Estimated by a model fitted to DFT

| Crystal | Space group | Case | Functional | Result |
|---|---|---|---|---|
| ZrO2 | P21/c | interstitial Ni diffusion, monoclinic, charge +3 | surrogate HSE06 | migration barrier 3.24 eV |
| SiC | - | P(i), q = +5, 3C | ML-estimated HSE06 | kinetic barrier to long-range diffusion 3.61 eV |
| Cu2O | Pn-3m | Nb migration by the interstitial mechanism, cuprite, charge +2 | estimated HSE06 | diffusion barrier 0.67 eV |
| HfO2 | Pca21 | vanadium migration by the interstitial mechanism, polar orthorhombic, charge 0 | estimated DFT-HSE06 | migration barrier 2.3 eV |
| Si | Fd-3m | Sc interstitial carrying total charge 0, diamond-cubic | ML-estimated r2SCAN | migration barrier 2.03 eV |
| C | Fd-3m | Cr migration by the interstitial mechanism, diamond-cubic, charge +2 | estimated r2SCAN | migration barrier 2.57 eV |
| Ga2O3 | C2/m | In migration by the interstitial mechanism, β-phase, charge +1 | surrogate r2SCAN | diffusion barrier 0.86 eV |
| InP | - | interstitial Bi atom carrying total charge +1, zinc-blende | estimated HSE06 | rate-limiting migration barrier 0.97 eV |
| yttrium oxyfluoride | R-3m, no. 166 | vanadium interstitial migration, rhombohedral, 2+ charge state | surrogate HSE | migration barrier 2.1 eV |
| wurtzite AlN | - | +2 state of Mn atom at an interstitial site | ML-r2SCAN | migration barrier 2.08 eV |
| bulk 2H-WSe2 | - | Zr_int(+1) | ML-HSE06 | activation energy for migration 1.82 eV |
| Al2O3 | - | Ag_Al + V_Al complex [-5], corundum | surrogate HSE06 | migration enthalpy 2.33 eV |